Output of a DFT surrogate (not simulated directly):

CuGe2N3 in Cc, (001) surface
functional: ML-RPBE
RPBE adsorption energy of H: -1.08 eV

Sr2V10Re8WC9 in C2/m, (11-2) surface
functional: ML-RPBE
RPBE adsorption energy of H: -0.87 eV

NaTi12Se16 in P-1, (011) surface
functional: an ML model of the study of adsorption in HSE06+D4 (starting from r2SCAN+rVV10's structures)
energy of adsorption of CO from the D4-corrected HSE06 hybrid functional: -1.67 eV

PaNpO4 in R-3m, (01-12) surface
functional: an ML model of the study of adsorption in HSE06+D4 (starting from r2SCAN's structures)
fluorine adsorption energy E_ads at the HSE06-D4 level: -1.59 eV

Ce2In6Si3 in P-62m, (11-21) surface
functional: an ML model of the study of adsorption in HSE06 (starting from r2SCAN's structures)
hybrid-DFT (HSE06) adsorption energy for *H: -0.21 eV

CaCu2Ga2 in I4/mmm, (103) surface
functional: an ML model of the study of adsorption in HSE06+D4 (starting from r2SCAN's structures)
sulfur adsorption energy E_ads at the HSE06-D4 level: -1.95 eV

Fr3Hg2Cl7 in I4/mmm, (100) surface
functional: an ML model of the study of adsorption in HSE06 (starting from r2SCAN+rVV10's structures)
ΔE_ads(CO) at the HSE06 level: -0.01 eV

Sc2NiB6 in Pbam, (100) surface
functional: ML-RPBE
E_ads of CO (RPBE): -1.82 eV

Y3Au2Ga3 in Cmcm, (010) surface
functional: an ML model of the study of adsorption in HSE06+D4 (starting from r2SCAN's structures)
hydrogen adsorption energy E_ads at the HSE06-D4 level: -0.40 eV

nickel beryllide (NiBe) in I4_1/amd, (112) surface
functional: an ML model of the study of adsorption in HSE06+D4 (starting from r2SCAN's structures)
hydrogen adsorption energy E_ads at the HSE06-D4 level: -0.82 eV

Ta2MnP3 in P6_3/mmc, (0001) surface
functional: an ML model of the study of adsorption in HSE06 (starting from r2SCAN's structures)
hybrid-DFT (HSE06) adsorption energy for *F: -1.41 eV

Bi6PdIn3 in P2_1/m, (31-1) surface
functional: ML-BEEF-vdW, on RPBE's structures
OH adsorption energy (BEEF-vdW): 0.13 eV

Mo2Ni21B6 in Fm-3m, (111) surface
functional: ML-RPBE
RPBE adsorption energy of N: -0.39 eV

Nb3Au in Fm-3m, (110) surface
functional: an ML model of the study of adsorption in HSE06 (starting from r2SCAN's structures)
hybrid-DFT (HSE06) adsorption energy for *O: -2.44 eV

Ni4Au in I4/m, (121) surface
functional: ML-RPBE
E_ads of OH (RPBE): 0.13 eV

MnFeZn2 in P4/mmm, (111) surface
functional: ML-RPBE
RPBE adsorption energy of H: -0.48 eV

CsRbSb8Au8 in R-3, (01-12) surface
functional: ML-r²SCAN
r2SCAN-calculated oxygen adsorption energy ΔE_O: 0.66 eV

SrMg2Ni9 in R-3m, (0001) surface
functional: an ML model of the study of adsorption in HSE06 (starting from r2SCAN's structures)
hybrid-DFT (HSE06) adsorption energy for *H: -0.83 eV

YbRhSbO in P4/nmm, (001) surface
functional: ML-RPBE
RPBE adsorption energy of H: -0.18 eV

bismuth orthoborate (BiBO3) in R-3c, (10-14) surface
functional: an ML model of the study of adsorption in HSE06 (starting from r2SCAN's structures)
ΔE_ads(CO) at the HSE06 level: -0.02 eV

Hf4C3S in P6_3/mmc, (10-12) surface
functional: an ML model of the study of adsorption in HSE06+D4 (starting from r2SCAN+rVV10's structures)
sulfur adsorption energy E_ads at the HSE06-D4 level: -3.16 eV

K2Na3B3 in P4mm, (102) surface
functional: ML-BEEF-vdW, on RPBE's structures
energy of adsorption E_ad of oxygen at the BEEF-vdW level: -1.43 eV

CaMgGa3 in I-4m2, (112) surface
functional: ML-RPBE
RPBE adsorption energy of Cl: -1.61 eV

hafnium titanate (HfTiO4) in I4_1/a, (001) surface
functional: an ML model of the study of adsorption in HSE06 (starting from r2SCAN's structures)
ΔE_ads(H2O) at the HSE06 level: -0.85 eV

Mn5B2As in I4/mcm, (321) surface
functional: ML-RPBE
RPBE adsorption energy of H: -0.56 eV

Co2Pt7 in Pbam, (010) surface
functional: ML-r²SCAN
r2SCAN-calculated oxygen adsorption energy ΔE_O: 1.13 eV

Bi3Pd in Fm-3m, (111) surface
functional: an ML model of the study of adsorption in HSE06+D4 (starting from r2SCAN's structures)
energy of adsorption of OH from the D4-corrected HSE06 hybrid functional: 0.44 eV

Rb4RuO4 in I4/m, (001) surface
functional: ML-r²SCAN
ΔE_OH* (r2SCAN): -0.36 eV

Y3CoOCu4Sn6 in P-4m2, (001) surface
functional: an ML model of the study of adsorption in HSE06+D4 (starting from r2SCAN+rVV10's structures)
energy of adsorption of CO from the D4-corrected HSE06 hybrid functional: -1.15 eV

Mg2AsP in P2_12_12_1, (001) surface
functional: ML-RPBE
E_ads of OH (RPBE): -0.66 eV

Ir6ZnSc5 in P-3m1, (01-14) surface
functional: ML-r²SCAN
r2SCAN-calculated oxygen adsorption energy ΔE_O: -1.82 eV

Ta2ZrGe2 in P4/mbm, (211) surface
functional: ML-r²SCAN
r2SCAN-calculated fluorine adsorption energy ΔE_F: -2.63 eV